Estimated by a model fitted to DFT

crystal; method; remark; result
full-Heusler Co2MnAl (111)/rhombohedral KLaTe2 (10-14); ML-r2SCAN+rVV10; this method failed a lab check: work of separation; separation work 1.39 J m⁻²
Ru-terminated caesium chloride-structured RuSi (111)–AgMg (110) interface; ML-r2SCAN+rVV10; this method has passed no lab check, and failed one on pairs that react; ideal work of separation (W_sep) 2.66 J m⁻²
orthorhombic ScGe2 (001)/orthorhombic MgGeN2 (010); ML-r2SCAN+rVV10; this method failed a lab check: work of separation; separation work 1.78 J m⁻²
orthorhombic NiSi (011)/face-centered cubic Pt (111); ML-r2SCAN+rVV10; -; separation work 4.08 J m⁻²
rutile-structured OsO2 (110)–Cd (0001) interface; ML-r2SCAN+rVV10; this method has passed no lab check, and failed one on pairs that react; ideal work of separation (W_sep) 1.34 J m⁻²
C49 ZrSi2 (010)/tetragonal AgTcO4 (001); ML-r2SCAN+rVV10; this method failed a lab check: work of separation; separation work 2.9 J m⁻²
tetragonal TiAl3 (001)/bct In (001); ML-r2SCAN+rVV10; -; separation work 2.05 J m⁻²
cubic CoSi (111)/C11b TaNi2 (112); ML-r2SCAN+rVV10; -; separation work 4.66 J m⁻²
tetragonal V3B2 (201)/cubic NaCl (100); ML-r2SCAN+rVV10; this method failed a lab check: work of separation; separation work 0.57 J m⁻²
Mg(0001) on YB6(111) (calcium hexaboride structure); ML-r2SCAN+rVV10; this method has passed no lab check, and failed one on pairs that react; ideal work of separation (W_sep) 1.19 J m⁻²
R-3m PtTe(0001) on P6422 TaSi2(0001); ML-r2SCAN+rVV10; -; separation work 1.36 J m⁻²
tetragonal BiOBr (001)/trigonal SrSb2O6 (10-12); ML-r2SCAN+rVV10; -; separation work 0.31 J m⁻²
cubic TiN (100)/rhombohedral KYS2 (10-14); ML-r2SCAN+rVV10; this method failed a lab check: work of separation; separation work 0.64 J m⁻²
TaN (10-11) (P-6m2)/face-centered cubic Rh (100); ML-r2SCAN+rVV10; -; separation work 5.21 J m⁻²
tetragonal Nb5Se4 (110)/hexagonal Tc (10-11); ML-r2SCAN+rVV10; -; separation work 2.66 J m⁻²
hexagonal TiSe (10-10)/A15 W (110); ML-r2SCAN+rVV10; -; separation work 3.01 J m⁻²